Ca6Zn3P9Pt4Au8 (P-4m2, No. 115) / ML-r2SCAN / rms band velocity at the Fermi level: 5.16 ×10⁵ m/s